Estimates, from a fitted model

# ML-estimated fundamental band gap [eV]; ML-estimated volume per atom [Å³]; ML-estimated melting point [kelvins]
Li0.6CoO0.6N1.4: 1.13, 10.66, 1100
LaSbN2O: 2.23, 15.52, 1500
Mg0.99Pd0.01Br2: 5.29, 26.8, 990
Mn2TeSe0.9O0.1: 2.04, 25.1, 1300
Al3Ga10Sb13: 0.96, 28.5, 1000
Mg2GeS4: 3.15, 20.5, 1400
Y0.95Gd0.05O0.7H1.6: 2.95, 11.34, 1500
Cd0.2Ga0.8Sb0.8S0.2: 0.82, 27.6, 1000